La0.5Y0.5Al0.25In0.75O3/LaGaxSc1−xO3 (x = 0.75) interface, coherently strained to (001)-oriented SrTiO3 by an ML model of a dielectric-dependent hybrid + spin-orbit coupling (remark: this method failed a lab check) → electron barrier from the first layer into the second 0.98 eV
BiAl0.25Lu0.75O3/SrZr0.25Sn0.75O3 on SrZr0.75Sn0.25O3(001) by an ML model of a dielectric-dependent hybrid + spin-orbit coupling (remark: this method failed a lab check) → electron barrier from the first layer into the second 0.35 eV
Ca0.5Pb0.5Hf0.5Ti0.5O3/NaNbO3 interface, coherently strained to (001)-oriented LaAl0.5In0.5O3 by an ML model of a dielectric-dependent hybrid + spin-orbit coupling (remark: this method failed a lab check) → electron barrier from the first layer into the second -1.07 eV
CaxBa1−xTiO3 (x = 0.5)/SrHfO3 interface, coherently strained to (001)-oriented KTaO3 by an ML model of a dielectric-dependent hybrid + spin-orbit coupling (remark: this method failed a lab check) → electron barrier from the first layer into the second 2.32 eV
BaHfxGe1−xO3 (x = 0.75)/PbHfO3 interface, coherently strained to (001)-oriented BaHf0.5Ge0.5O3 by an ML model of a dielectric-dependent hybrid + spin-orbit coupling (remark: this method failed a lab check) → electron barrier from the first layer into the second -1.42 eV
KxNa1−xTaO3 (x = 0.5)/BaxCa1−xTiO3 (x = 0.5) interface, coherently strained to (001)-oriented KTaO3 by an ML model of a dielectric-dependent hybrid + spin-orbit coupling (remark: this method failed a lab check) → electron barrier from the first layer into the second -0.20 eV
BiGaO3/AgTaxNb1−xO3 (x = 0.5) interface, coherently strained to (001)-oriented KTaO3 by an ML model of a dielectric-dependent hybrid + spin-orbit coupling (remark: this method failed a lab check) → electron barrier from the first layer into the second -0.45 eV
CaxPb1−xTiO3 (x = 0.5)/KTaO3 interface, coherently strained to (001)-oriented PbSnO3 by an ML model of a dielectric-dependent hybrid + spin-orbit coupling (remark: this method failed a lab check) → electron barrier from the first layer into the second 0.19 eV
Ca0.5Pb0.5SnO3/BiLuO3 on LaInO3(001) by an ML model of a dielectric-dependent hybrid + spin-orbit coupling (remark: this method failed a lab check) → electron barrier from the first layer into the second 0.89 eV
SrZrxTi1−xO3 (x = 0.25)/BiGaO3 interface, coherently strained to (001)-oriented SrGeO3 by an ML model of a dielectric-dependent hybrid + spin-orbit coupling (remark: this method failed a lab check) → electron barrier from the first layer into the second 0.60 eV
β-Al0.75In0.5Ga0.75O3/β-Al1.25In0.5Ga0.25O3 interface, coherently strained to (010)-oriented β-Al0.5In0.25Ga1.25O3 by an ML model of a dielectric-dependent hybrid + spin-orbit coupling (remark: this method failed a lab check) → electron barrier from the first layer into the second 0.44 eV
NaTaxSb1−xO3 (x = 0.5)/Ba0.5Sr0.5Sn0.75Ge0.25O3 interface, coherently strained to (001)-oriented PbZr0.75Ti0.25O3 by an ML model of a dielectric-dependent hybrid + spin-orbit coupling (remark: this method failed a lab check) → electron barrier from the first layer into the second -1.59 eV
KTaO3/SrSnO3 interface, coherently strained to (001)-oriented PrScO3 by an ML model of a dielectric-dependent hybrid + spin-orbit coupling (remark: this method failed a lab check) → electron barrier from the first layer into the second 0.17 eV
Ba0.5Sr0.5HfO3/LaAl0.5Sc0.5O3 on SrTiO3(001) by an ML model of a dielectric-dependent hybrid + spin-orbit coupling (remark: this method failed a lab check) → electron barrier from the first layer into the second 0.83 eV
KxAg1−xTaO3 (x = 0.5)/YScxIn1−xO3 (x = 0.25) interface, coherently strained to (001)-oriented SrTi0.75Ge0.25O3 by an ML model of a dielectric-dependent hybrid + spin-orbit coupling (remark: this method failed a lab check) → electron barrier from the first layer into the second 1.87 eV
KTaxSb1−xO3 (x = 0.75)/PbTiO3 interface, coherently strained to (001)-oriented LaScO3 by an ML model of a dielectric-dependent hybrid + spin-orbit coupling (remark: this method failed a lab check) → electron barrier from the first layer into the second -0.32 eV
β-Al0.75In0.5Ga0.75O3/β-(AlxIn1−x)2O3 (x = 0.75) interface, coherently strained to (−201)-oriented β-Al1.5In0.25Ga0.25O3 by an ML model of a dielectric-dependent hybrid + spin-orbit coupling (remark: this method failed a lab check) → electron barrier from the first layer into the second 0.84 eV
β-(AlxGa1−x)2O3 (x = 0.75)/β-(AlxGa1−x)2O3 (x = 0.625) interface, coherently strained to (010)-oriented β-Ga2O3 by an ML model of a dielectric-dependent hybrid + spin-orbit coupling (remark: this method failed a lab check) → electron barrier from the first layer into the second -0.17 eV
K0.5Ag0.5TaO3/NaNbO3 on Ba0.5Pb0.5TiO3(001) by an ML model of a dielectric-dependent hybrid + spin-orbit coupling (remark: this method failed a lab check) → electron barrier from the first layer into the second -0.46 eV
La0.5Y0.5Sc0.75Lu0.25O3/PbHfO3 interface, coherently strained to (001)-oriented LaScO3 by an ML model of a dielectric-dependent hybrid + spin-orbit coupling (remark: this method failed a lab check) → electron barrier from the first layer into the second -2.34 eV
β-(AlxGa1−x)2O3 (x = 0.375)/β-(InxGa1−x)2O3 (x = 0.125) interface, coherently strained to (−201)-oriented β-Al0.5Ga1.5O3 by an ML model of a dielectric-dependent hybrid + spin-orbit coupling (remark: this method failed a lab check) → electron barrier from the first layer into the second -0.68 eV
SrxPb1−xTiO3 (x = 0.5)/LaxBi1−xInO3 (x = 0.5) interface, coherently strained to (001)-oriented AgNbO3 by an ML model of a dielectric-dependent hybrid + spin-orbit coupling (remark: this method failed a lab check) → electron barrier from the first layer into the second 1.20 eV
Sr0.5Ca0.5Zr0.75Hf0.25O3/PbTiO3 interface, coherently strained to (001)-oriented SrTiO3 by an ML model of a dielectric-dependent hybrid + spin-orbit coupling (remark: this method failed a lab check) → electron barrier from the first layer into the second -2.14 eV
SrSnxTi1−xO3 (x = 0.25)/YAlxSc1−xO3 (x = 0.5) interface, coherently strained to (001)-oriented SrTiO3 by an ML model of a dielectric-dependent hybrid + spin-orbit coupling (remark: this method failed a lab check) → electron barrier from the first layer into the second 2.97 eV